Machine-learning estimates, not calculations

m-HfO2, (K_i + O_i) complex by estimated HSE06 -> E_bind for neutral pair from neutral constituents (> 0 is attractive) 3.34 eV
wurtzite AlN [P63mc], (As_N + Ga_Al) complex by ML-estimated HSE06 (remark: shallow levels aren't counted) -> triple donor level (2+/3+) above E_v 0.48 eV
monoclinic ZrO2 [P21/c], (Li_Zr + Cu_i) complex by ML-HSE06 (remark: shallow levels aren't counted) -> donor level (0/1+) above E_v 1.03 eV
diamond cubic Si [Fd-3m], Pt on Si's site next to interstitial Cl by ML-predicted HSE06 -> E_bind for neutral pair from neutral constituents (> 0 is attractive) 1.46 eV
β-Ga2O3 [C2/m], Nb on Ga's site next to a vacancy of Ga by surrogate HSE06 (remark: shallow levels aren't counted) -> double acceptor level (2-/1-) above E_v 4.05 eV
4H-SiC [P63mc], Pt on C's site next to Sc on Si's site by surrogate HSE06 (remark: shallow levels aren't counted) -> double acceptor level (2-/1-) below E_c 0.34 eV
α-quartz SiO2 [P3221], (Na_Si + Cu_i) complex by ML-predicted HSE06 -> E_bind for (Na_Si-Cu_i)^••• from Na_Si^• + Cu_i^•• (> 0 is attractive) 0.58 eV
wurtzite GaN, (V_Ga + Li_i) complex by ML-estimated HSE06 -> E_bind for n-type limit, E_F = E_c (> 0 is attractive) 3.37 eV
wurtzite BeO [P63mc], La on Be's site next to interstitial Co by ML-HSE06 (remark: shallow levels aren't counted) -> transition level (3+/4+) above E_v 0.48 eV
tetragonal GeO2, (Sb_Ge + Sc_Ge) complex by ML-HSE06 (remark: shallow levels aren't counted) -> donor level (0/1+) above E_v 0.21 eV
diamond (C), substitutional S dopant paired with a vanadium interstitial by ML-HSE06 -> E_bind for (S_C-vanadium_i)^× from S_C^× + vanadium_i^× (> 0 is attractive) 3.15 eV
bixbyite In2O3, (Ti_In + Y_In) complex by surrogate HSE06 -> E_bind for (Ti_In-Y_In)^• from Ti_In^• + Y_In^× (> 0 is attractive) 0.1 eV